Machine-learning estimates for real and hypothetical materials:

According to ML-r2SCAN+U, Ac2 Mg1 Nb1 O6 [R$\bar{3}$] has a hole mass (along c) of 5 m_e.
According to ML-r2SCAN+rVV10, NbF5 [Pnma] has a hole mass (along c) of 20 m_e.
According to ML-r2SCAN meta-GGA, triclinic AgY$_{3}$SeS$_{6}$ [#2] has a hole mass (along c) of 1.0 m_e.
According to ML-r2SCAN meta-GGA, RbScW2O8 [P3m1] has a hole mass (along c) of 9 m_e.
At the ML-r2SCAN+rVV10 level, orthorhombic AuNa$_{2}$Br$_{2}$Cl$_{2}$ [#69] shows a hole mass (along c) of 4 m_e.
According to ML-r2SCAN+U, NiPdTeO6 [P-31c] has a hole mass (along c) of 3 m_e.
At the ML-r2SCAN meta-GGA level, orthorhombic K$_{2}$TeOF$_{4}$ [#63] shows a hole mass (along c) of 19 m_e.
According to ML-r2SCAN+U, tetragonal MnCs$_{3}$F$_{7}$ [#127] has a hole mass (along c) of 11 m_e.
At the ML-r2SCAN meta-GGA level, monoclinic Rh$_{2}$CaS$_{6}$ [#15] shows a hole mass (along c) of 1.0 m_e.
According to ML-r2SCAN+rVV10, tetragonal MgAg$_{2}$GeTe$_{4}$ [#121] has a hole mass (along c) of 0.6 m_e.
According to ML-r2SCAN+U, Ra3SnNb2O9 [P-3m1] has a hole mass (along c) of 0.6 m_e.
At the ML-r2SCAN meta-GGA level, triclinic CaLiBaSN [#1] shows a hole mass (along c) of 2.8 m_e.
According to ML-r2SCAN+rVV10, rhombohedral CdAg$_{2}$SeS [#146] has a hole mass (along c) of 1.2 m_e.
According to ML-r2SCAN meta-GGA, monoclinic AlSiGe$_{3}$Ir [#14] has a hole mass (along c) of 0.4 m_e.
According to ML-r2SCAN meta-GGA, triclinic CaBH$_{5}$ [#2] has a hole mass (along c) of 0.9 m_e.
According to ML-r2SCAN+rVV10, hexagonal BiBaNa [#194] has a hole mass (along c) of 0.09 m_e.
At the ML-r2SCAN+U level, tetragonal TbBa$_{2}$SbO$_{6}$ [#139] shows a hole mass (along c) of 2.8 m_e.
At the ML-r2SCAN+rVV10 level, rhombohedral Sr$_{2}$TeSe [#160] shows a hole mass (along c) of 0.9 m_e.
According to ML-r2SCAN+rVV10, tetragonal Bi$_{2}$Mg$_{2}$Sr [#139] has a hole mass (along c) of 0.12 m_e.
At the ML-r2SCAN meta-GGA level, orthorhombic BiKH$_{4}$ [#63] shows a hole mass (along c) of 0.27 m_e.
According to ML-r2SCAN+rVV10, La2GeAt2 [R-3m] has a hole mass (along c) of 14 m_e.
According to ML-r2SCAN meta-GGA, Al1 Bi23 Ge2 O40 [P1] has a hole mass (along c) of 4 m_e.
According to ML-r2SCAN meta-GGA, NaBr3 [Pnma] has a hole mass (along c) of 3 m_e.
According to ML-r2SCAN meta-GGA, AgSc2NbN4 [Fmm2] has a hole mass (along c) of 1.3 m_e.